Estimates for ideal, clean interfaces

[estimated r2SCAN+rVV10] WP2(010)/IrO2(110) junction: work of separation = 1.99 J/m²
[estimated r2SCAN+rVV10] GeO2(100) (rutile type) with a Ru(0001) overlayer (remark: this method failed a lab check: a work of adhesion's change between two substrates): work of separation = 1.53 J/m²
[estimated r2SCAN+rVV10] HoTe(100)/MgH2(110) junction (remark: this method failed a lab check: work of separation): work of separation = 0.75 J/m²
[estimated r2SCAN+rVV10] HfMo2(100)/YRh2(100) junction: work of separation = 5.75 J/m²
[estimated r2SCAN+rVV10] Cmcm Zr3AlN(021) on P63mc CdS(10-10) (remark: this method failed a lab check: work of separation): work of separation = 2 J/m²
[estimated r2SCAN+rVV10] LaH2(111)/NiGe(011) junction: work of separation = 2.03 J/m²
[estimated r2SCAN+rVV10] P6/mmm TaB2(10-11) on P63/mmc MoTe2(0001) (remark: this method failed a lab check: work of separation): work of separation = 0.54 J/m²
[estimated r2SCAN+rVV10] AuSn(10-11)/AlInP2(100) [zincblende (110)] junction (remark: this method failed a lab check: work of separation): work of separation = 1.01 J/m²
[estimated r2SCAN+rVV10] ScAl3(100)/fcc Co(111) junction: work of separation = 3.78 J/m²
[estimated r2SCAN+rVV10] SiS2(100)/rhombohedral LaAlO3(0001) junction: work of separation = 0.39 J/m²
[estimated r2SCAN+rVV10] MgCu2(100)/ZrTe2(0001) junction: work of separation = 1.07 J/m²
[estimated r2SCAN+rVV10] P63mc BeO(11-20) on P212121 GeF2(011): work of separation = 0.79 J/m²
[estimated r2SCAN+rVV10] NiSb2(010)/AlInN2(100) [wurtzite (11-20)] junction (remark: this method failed a lab check: work of separation): work of separation = 1.14 J/m²
[estimated r2SCAN+rVV10] Cu3Al(021)/SrAu2O4(110) junction (remark: this method failed a lab check: work of separation): work of separation = 3.61 J/m²
[estimated r2SCAN+rVV10] Pnma IrSi(011) on Fm-3m KCl(100) (remark: this method failed a lab check: work of separation): work of separation = 0.44 J/m²
[estimated r2SCAN+rVV10] Zn2V2O7(110)/MgO2H2(0001) junction: work of separation = 0.5 J/m²
[estimated r2SCAN+rVV10] CsGeI3(11-20)/LaYO3(001) junction: work of separation = 0.44 J/m²
[estimated r2SCAN+rVV10] TaB2(10-11)/SnSe(100) [Pnma] junction (remark: this method failed a lab check: work of separation): work of separation = 0.84 J/m²
[estimated r2SCAN+rVV10] K(100)/ScAl3(100) junction: work of separation = 0.75 J/m²
[estimated r2SCAN+rVV10] Ir4Si5(001)/1T'-MoTe2(001) junction: work of separation = 1.32 J/m²
[estimated r2SCAN+rVV10] ZrSi(010)/SiTe2(0001) junction: work of separation = 1.18 J/m²
[estimated r2SCAN+rVV10] W2B(211)/cubic GeTe(100) junction (remark: this method failed a lab check: work of separation): work of separation = 2.62 J/m²
[estimated r2SCAN+rVV10] SrMg2Sb2(10-11)/BaSiN2(010) junction: work of separation = 0.63 J/m²
[estimated r2SCAN+rVV10] NbAs(001)/Pm(0001) junction: work of separation = 3.24 J/m²
[estimated r2SCAN+rVV10] TiB(101)/Ta(100) junction: work of separation = 4.78 J/m²
[estimated r2SCAN+rVV10] TiSi2(010) [Cmcm]/Ag(100) junction: work of separation = 2.36 J/m²
[estimated r2SCAN+rVV10] LaTe(100)/TiTe2(0001) junction: work of separation = 1.11 J/m²
[estimated r2SCAN+rVV10] Nb2B3(010)/NaI(100) junction (remark: this method failed a lab check: work of separation): work of separation = 0.69 J/m²
[estimated r2SCAN+rVV10] Ni3P(110)/Cs2P3(111) junction (remark: this method failed a lab check: work of separation): work of separation = 0.87 J/m²
[estimated r2SCAN+rVV10] Ge2Sb2Te5(0001)/BiI3(0001) junction: work of separation = 0.25 J/m²
[estimated r2SCAN+rVV10] Cu(001) on NbB(111) (CrB structure) (remark: this method has passed no lab check, and failed one on pairs that react): work of separation = 3.4 J/m²
[estimated r2SCAN+rVV10] FeB-structured HfSi(111) with a Li(110) overlayer (remark: this method has passed no lab check, and failed one on pairs that react): work of separation = 1.85 J/m²